ML estimates (not simulated directly)

monoclinic Ga<sub>2</sub>SnS [P2<sub>1</sub>] / ML-r²SCAN, without spin-orbit coupling, over all directions / electron effective mass m* 0.153 m_0
Al2SnS4 [Pccn] / ML-r²SCAN+rVV10 / electron effective mass m* 0.77 m_0